Compound & Symmetry & System & Method & Remark & Result \\
\hline
C10H8Cl2N2O2 & P-1 & - & ML-r2SCAN+rVV10 shifted to the HSE06 gap & - & refractive index at 589 nm 1.87 \\
orthorhombic LiH$_2$At & Cmcm & - & ML-HSE06 & - & volume 22.2 Å³/atom \\
Nb2Ni2In & P4/mbm & - & ML-r2SCAN & - & interband ε2 (1.25 eV) 36.9 \\
tetragonal ordered Ba$_{0.5}$Ca$_{0.5}$S & P4/nmm & 300 K & ML-r2SCAN+rVV10 & - & isochoric heat capacity 1.39 MJ/(m³ K) \\
BaSrInF7 & Pnma & - & ML-r2SCAN & - & vibrational free energy (100 K) 38.9 meV/atom \\
monoclinic AsOF & P2$_1$/m & F$_\text{i}$ center & ML-r2SCAN+rVV10 with HSE06 band edges & further charges may be stable & transition level below conduction band (0/-1) 3.57 eV \\
ZnS(110) covered by TaNi$_2$Ga & - & - & ML-r2SCAN with HSE06 band edges & this method failed a lab check & hole barrier 2.01 eV \\
tetragonal Ti$_2$CoIn & P4/mmm & - & ML-r2SCAN & - & interband ε2 (3 eV) 19.7 \\
tetragonal Y$_5$Ni$_2$Ge & I4/mcm & - & ML-r2SCAN & - & reflectance (dip in reflectance) 43.8 % \\
K8Zn9Ni3Se4S12 & Cmm2 & - & ML-r2SCAN shifted to the HSE06 gap & - & estimated onset above band gap 0.324 eV \\
orthorhombic Mg$_3$In$_2$As$_4$ & Pnnm & - & ML-r2SCAN+rVV10 and r2SCAN & - & hole polaron binding 15.3 meV \\
rhombohedral Sc$_2$Mg$_{16}$Sn & R3m & - & ML-r2SCAN & - & reflectance (dip in reflectance) 71.2 % \\